# Predictions of a model fitted to DFT for possibly hypothetical materials (not first-principles results)

Calculations on Pb$_4$O$_2$SCl$_2$ [C2/m] with ML-r²SCAN+rVV10 yield a formation enthalpy of -1.22 eV per atom.